A fitted model's guesses for materials that may not exist:

| Crystal | Theory | Remark | Formation energy per atom (E_form) [eV atom⁻¹] |
|---|---|---|---|
| Zr74B18Nb8 glass | ML-r²SCAN | a learned potential made the glass | -0.05 |
| amorphous Ta90W10 oxynitride with 77% N | ML-r2SCAN+rVV10 | a learned potential made the glass | -1.61 |
| 62ZnO-30HfO2-8SnO2 glass (mol%) | ML-r2SCAN+rVV10 | a learned potential made the glass | -2.36 |
| Si52Ge10Te38 glass | ML-r2SCAN+rVV10 | a learned potential made the glass | 0.10 |
| 53.8Al2O3-46.2ZnO glass (mol%) | ML-r2SCAN+rVV10 | a learned potential made the glass | -2.80 |
| amorphous Si44B31C20H5 at 2.474 g/cm³ | ML-r2SCAN+rVV10 | a learned potential made the glass | 0.26 |
| Ge8Sn87Ag5 glass | ML-r2SCAN+rVV10 | a learned potential made the glass | 0.16 |
| As26Ge8S66 glass | ML-r2SCAN+rVV10 | a learned potential made the glass | -0.10 |
| Al0.54Mg0.36Sr0.1O1.123N0.098 glass | ML-r2SCAN+rVV10 | a learned potential made the glass | -2.96 |
| 22Ga2O3-40.2ZnO-20.7SnO2-17.1WO3 glass (mol%) | ML-r2SCAN+rVV10 | a learned potential made the glass | -1.89 |
| 59SnO2-33CaO-8SiO2 glass (mol%) | ML-r2SCAN+rVV10 | a learned potential made the glass | -2.27 |
| amorphous Hf92Au8 oxide | ML-r2SCAN+rVV10 | a learned potential made the glass | -3.56 |
| 65.3Nb2O5-34.7ZrO2 glass (mol%) | ML-r2SCAN+rVV10 | a learned potential made the glass | -3.00 |
| amorphous P55Hf21Co14Ta10 oxide | ML-r2SCAN+rVV10 | a learned potential made the glass | -2.74 |
| 43.7SrO-41.4SiO2-14.9Al2O3 glass (mol%) | ML-r2SCAN+rVV10 | a learned potential made the glass | -3.23 |
| amorphous Si70Sr21Ni9 oxide | ML-r2SCAN+rVV10 | a learned potential made the glass | -3.01 |